# Approximate values from a learned model for known or invented materials

At the ML-r²SCAN level, C12H8CdI2N4O (P21) shows a Debye temperature θD from the average phonon frequency of 1854 K.

At the ML-r²SCAN level, Mo19N20 (P4/m) shows a density of states at the Fermi energy of 0.29 per eV per atom.

According to ML-r²SCAN, Au2NiSr6 (Pnnm) has a density of states at the Fermi level with spin-orbit coupling of 0.50 per eV per atom.

According to ML-r²SCAN, Ag2TiTeO6 (Fm-3m) has an estimated spin-orbit-corrected direct band-gap energy of 1.9 eV.

According to ML-r²SCAN+rVV10, Tl5SbSe4 (C2/m) has an estimated spin-orbit-corrected direct band-gap energy of 0.5 eV.

At the ML-r²SCAN + spin-orbit coupling level, In2HgO4 (Fd-3m) shows a linear spin-splitting coefficient for holes of 0.000 eV Å.

According to ML-r²SCAN+U, Ga2Sn3B4Mo3O18 (P213) has a Debye velocity of 3.2 km/s.

According to ML-r²SCAN+rVV10 shifted to the HSE06 gap, CuK2BrCl2 (Cmc21) has an index of refraction n for 589 nm light of 1.7.